Rough figures, taken from calculations and perturbed at random

crystal; symmetry; system; functional; remark; result
zinc-blende AlAs; -; Si atom occupying an Al site next to a missing As atom; approximate HSE06; Si_Al–v_As can rearrange into a lower defect; defect-pair binding energy for Si_Al(+1) + v_As(+1) → Si_Al–v_As(+2) 0 eV
4H-SiC; -; B on C's site next to O on C's site; approximate HSE06; -; charge-conserving binding energy for B_C(-1) + O_C(0) → B_C–O_C(-1) 0.47 eV
diamond cubic Si; Fd-3m; bismuth substituting for silicon next to substitutional platinum on the silicon sublattice; approximate HSE06; "Bi_Si–Pt_Si(-1) has rearranged away from the named sites; Bi_Si–Pt_Si(-2) has rearranged away from the named sites; at or just beyond a band edge in HSE06"; transition level above valence band (-1/-2) 1.18 eV
bulk 2H-WSe2; -; Mo substituting for W and the H_i defect side by side; approximate HSE06; -; complex binding energy for total charge 0 0.11 eV
β-Si3N4; -; Ge on Si's site next to interstitial O; approximate HSE06; the host may rearrange around Ge_Si–O_i(-2); 0/-2 level, VBM-referenced 2.73 eV
alpha-Al2O3; R-3c; substitutional Zr on the Al site paired with Mg on the Al sublattice at nearest-neighbour distance; approximate HSE06; -; binding energy at E_F = the valence band's top -0.2 eV
cubic Y2O3; Ia-3; germanium on the yttrium site next to hafnium on the yttrium site; approximate HSE06; -; E_B (neutral) 2.17 eV
hafnon, HfSiO4; -; V_Si defect adjacent to a vacancy left by a missing O atom; approximate HSE06; "the host may rearrange around v_O–v_Si(-4); v_O–v_Si(-4) may not be converged; v_O–v_Si can rearrange into a lower defect; v_Si(-4) may not be converged; v_Si can rearrange into a lower defect"; charge-conserving binding energy for v_O(0) + v_Si(-4) → v_O–v_Si(-4) -0.29 eV
2H-WS2; -; complex of Nb on the W sublattice and the S monovacancy at nearest-neighbour separation; approximate HSE06; -; binding energy (Fermi level at the conduction band's bottom) 0.02 eV
HfO2; Pca21; Y_Hf with a neighbouring V_Hf carrying total charge -5, polar orthorhombic; approximate HSE06; "The r2SCAN search in the smaller supercell gave a path whose top lies 0.7 eV above this path's highest saddle in that same cell; The guest and the vacancy have formal charges of one sign, so they may repel, and be kept together only by the definition"; activation energy for migration (along [0 0 1]) 2.55 eV
BAs; -; interstitial He in the 0 charge state, zinc-blende; approximate r2SCAN; -; migration barrier (in all three dimensions) 1.35 eV
orthorhombic Si2N2O; -; first-neighbour pair formed by H at an interstitial site and substitutional B on the Si site; approximate HSE06; B_Si–H_i(-2) is lower with its parts further apart; energy released by the reaction B_Si(-1) + H_i(-1) → B_Si–H_i(-2) -0.43 eV
bixbyite In2O3; -; Mg atom occupying an In site beside a Mg atom occupying an In site; approximate HSE06; -; binding energy (positive if they attract) (Mg_In(-1) + Mg_In(-1) → Mg_In–Mg_In(-2)) -0.24 eV
hexagonal La2O3; -; strontium atom occupying a lanthanum site next to a H_i interstitial; approximate HSE06; -; binding energy for E_F pinned at the conduction band's bottom -0.09 eV
BN; F-43m; Cr in interstitial configuration in the 0 charge state, zinc-blende; approximate r2SCAN; At the highest saddle the closed shell isn't the lowest electronic state; migration barrier (in all three dimensions) 4.1 eV
wurtzite GaN; -; complex of a Sc atom occupying a Ga site and a Be interstitial; approximate HSE06; -; binding energy (positive if they attract) (Sc_Ga(0) + Be_i(+2) → Sc_Ga–Be_i(+2)) 0.43 eV
zinc-blende GaAs; -; single N atom replacing As directly beside Zn occupying one Ga site; approximate HSE06; -; E_B (neutral) -0.13 eV
zinc-blende InP; -; N-on-P substitution and a single In vacancy on neighbouring sites; approximate HSE06; "N_P–v_In(+1) can rearrange into a lower defect; the host may rearrange around N_P–v_In(+1); N_P–v_In can rearrange into a lower defect"; transition level for +1/-2 relative to the VBM 0.56 eV
diamond-cubic Ge; Fd-3m; Si substituting for Ge beside P in place of one Ge atom; approximate HSE06; -; neutral binding energy -0.31 eV
HfZrO4; Pc; La on Hf's site next to Sc on Hf's site, an ordered alloy; approximate HSE06; "the host may rearrange around La_Hf–Sc_Hf(+1); the host may rearrange around La_Hf–Sc_Hf(0)"; ε(+1/0) above the valence band maximum 0.34 eV
wurtzite AlN; P63mc; empty Al lattice site immediately neighbouring B substituting for Al; approximate HSE06; B_Al–v_Al can rearrange into a lower defect; E(-2/-3) − E_VBM 2.97 eV
TiO2; -; 0 state of interstitial Ar atoms, anatase; approximate HSE06; -; diffusion barrier (in all three dimensions) 0.37 eV
Cu2O; Pn-3m; nearest-neighbor pair of nitrogen at an oxygen site and substitutional magnesium on the copper sublattice; approximate HSE06; Mg_Cu–N_O(0) has rearranged away from the named sites; binding energy (positive if they attract) (Mg_Cu(+1) + N_O(-1) → Mg_Cu–N_O(0)) 0.76 eV
bixbyite Sc2O3; -; F_O-H_i complex; approximate HSE06; -; binding energy (attraction positive) for F_O(+1) + H_i(-1) → F_O–H_i(0) 0.08 eV